Approximate values from a learned model for possibly hypothetical materials (not simulated directly).

| compound | symmetry | system | method | remark | result |
|---|---|---|---|---|---|
| ordered K1.5Na1.5P | R3, No. 146 | (0001)-oriented surface, from the bulk band edges | ML-HSE06 | - | VBM depth below vacuum 2.32 eV |
| Cl3CsLiTl | P21/m, No. 11 | - | ML-r2SCAN+rVV10 | - | hole effective mass 4.0 m0 |
| amorphous Ag9Ge42Te49 (at.%) | - | - | ML-r2SCAN+rVV10 | a learned potential made the glass | E_form 0.07 eV atom⁻¹ |
| amorphous Sb58B22Y13Al7 oxide | - | - | ML-r²SCAN | a learned potential made the glass | static dielectric constant 12.9 |
| amorphous Ge25Si16S46Se13 | - | - | ML-HSE06 | a learned potential made the glass | predicted gap without tail states 2.69 eV |
| ScNiPt2 | P4/mmm | (110) surface | an ML model of the study of adsorption in HSE06 (starting from r2SCAN's structures) | - | energy of hydrogen adsorption with the Heyd–Scuseria–Ernzerhof (HSE06) functional -0.87 eV |
| TiGa4Sn2MoAs4O20 | C2/c | - | ML-HSE06 | - | predicted E_gap 2.40 eV |
| Ag5Cu6Ga4Zn17 | Pccm, No. 49 | - | ML-r²SCAN | - | formation energy -0.03 eV atom⁻¹ |